Estimated by a model fitted to DFT

crystal	method	remark	work of separation [J/m²]
TaGe2(10-10)/ScPd3(111)	surrogate r2SCAN+rVV10	-	3.11
hexagonal NbN(10-11)/Pd20Te7(01-12)	surrogate r2SCAN+rVV10	-	3.27
Pnma LaAsTe(001) on P21/m TiS3(001)	surrogate r2SCAN+rVV10	-	0.49
Zr3AlN(021)/BaS3(001)	surrogate r2SCAN+rVV10	this method failed a lab check: work of separation	3.36